These calculated values have been blurred a little, so none is exact

approximate hybrid DFT (HSE06) gives the Si_Hf–Mg_Hf center in monoclinic HfO2 (remark: the host may rearrange around Mg_Hf–Si_Hf(0)) a pairing energy (neutral pair from neutral constituents, energy cost of separating the pair) of 1.79 eV.